Approximate values from a learned model for known or invented materials (not calculations):

[ML-r²SCAN+rVV10] Sb2Se3O11 (P-1): universal anisotropy index = 3.6
[ML-r²SCAN+rVV10] C12H13CdI2N5 (P-1): universal anisotropy index = 4.9
[ML-DFT-r2SCAN] Fe2Ti3Al (Cmmm): universal anisotropy index = 0.58
[ML-DFT-r2SCAN] Ca3Ga2As4 (Pnnm): universal anisotropy index = 0.40
[ML-DFT-r2SCAN] ScPdSn2 (P4/mmm): universal anisotropy index = 0.34
[ML-r²SCAN+U] Mg14CdNiO16 (P4/mmm): universal anisotropy index = 0.110
[ML-r²SCAN+rVV10] Ca2LaAgS4 (P2/m): universal anisotropy index = 0.47
[ML-DFT-r2SCAN] Ca8TeAs6S (Pm): universal anisotropy index = 0.140
[ML-DFT-r2SCAN] ScNiPd2 (P4/mmm): universal anisotropy index = 0.59
[ML-DFT-r2SCAN] ilmenite-type potassium metaantimonate: universal anisotropy index = 2.33
[ML-DFT-r2SCAN] Pd3Pb2Sn2 (R-3m): universal anisotropy index = 1.01
[ML-DFT-r2SCAN] Li2Ag2PdF4 (C2): universal anisotropy index = 2.33
[ML-DFT-r2SCAN] Nb6WIr (Amm2): universal anisotropy index = 0.238
[ML-DFT-r2SCAN] SrIrC (P4/nmm): universal anisotropy index = 9.5
[ML-DFT-r2SCAN] Ir5ON4 (Immm): universal anisotropy index = 1.14
[ML-DFT-r2SCAN] NdPtIn (P-62m): universal anisotropy index = 0.69
[ML-DFT-r2SCAN] Na6Si2N (Fm-3m): universal anisotropy index = 0.82
[ML-DFT-r2SCAN] BaY2Ni3 (P4/mmm): universal anisotropy index = 0.192
[ML-DFT-r2SCAN] SmRh3B2 (P6/mmm): universal anisotropy index = 0.227
[ML-DFT-r2SCAN] BiSc2Au4 (Cmmm): universal anisotropy index = 1.60
[ML-DFT-r2SCAN] CrScN (P4/nmm): universal anisotropy index = 0.090
[ML-DFT-r2SCAN] AlZr3C2 (P63/mmc): universal anisotropy index = 0.056
[ML-r²SCAN+rVV10] TaZrSe (P4/nmm): universal anisotropy index = 2.81
[ML-DFT-r2SCAN] Sc2Pt4AuSi3 (P-4m2): universal anisotropy index = 0.97